Estimates, from a fitted model

Each compound, then its ML-estimated band gap [electron-volts]
Cs3P = 1.05
KZn0.92Sn0.08F3 = 6.92
Rb2NdAgCl6 = 4.45
Bi6Sb4SeO20 = 3.16
Rb2Bi8S13 = 1.06
Ce3Sr5O11 = 3.58
Li6SeBr4 = 5.06
In2FeS3.67Se0.33 = 1.35
NaCrSi2O3Se3 [No. 15] = 1.87
YbMgO3 = 3.40
Cs2SnBr0.3Cl5.7 = 4.37
RbRh0.1Mn0.9P [P4/nmm] = 0.74
Cs2Cu0.8Hg0.2Se2H4O2 = 2.13
Li2PdO3 = 1.84
LaAgSe2 = 1.74
TiCu0.75Ni0.25O3 = 2.10
K4Tm2TiS7 = 2.12
Al0.48Ga1.42Fe0.04In0.06O3 = 4.56
Mg4CdS4Se = 3.65
Pm4Ti3B2O15 = 3.57
NaAgS = 1.68
Ni2BiTaO6 [Fm-3m] = 2.37
AuVO4 = 1.83
ZnOP0.0736Sb0.0064 = 3.18